According to ML-DFT-r2SCAN, a single selenium impurity atom in Ge in #141 has an E_sol relative to the pure solute element of 0.21 eV.